None of the values below was calculated or measured; each is a machine-learned estimate of what the named method would yield. Some random noise has been added.

Turning to the ZrVSi/SiGe(110) heterointerface hosting Se on a host lattice site (remark: an idealized interface), the ML-predicted r2SCAN dopant segregation energy amounts to about -2.99 eV.
We report the ML-predicted r2SCAN bulk-to-interface transfer energy (dopant energy at the best interface site minus that in the semiconductor) for an interface between Pb and Si(110) containing Ga substituting for Si (remark: an idealized interface) as -1.03 eV.
System: Nb at an interstitial site in the interfacial region of HfGe/Si(001) (remark: an idealized interface); functional: ML-predicted r2SCAN; best-site segregation energy (interface minus semiconductor interior): -3.1 eV.
Estimated bulk-to-interface transfer energy (dopant energy at the best interface site minus that in the semiconductor) for an interface between amorphous Al2Hf2O7 and Si(001) containing substitutional S (remark: an idealized interface; a learned potential made the glass) (ML-predicted r2SCAN): -1.1 eV.
With ML-predicted r2SCAN, the minimum segregation energy (interface minus semiconductor interior, at the most favourable site) for one Se atom in place of a host Si atom at the interface that Si(001) forms with RhIn (relaxed from COD 1539275) (remark: an idealized interface) is -2.2 eV.
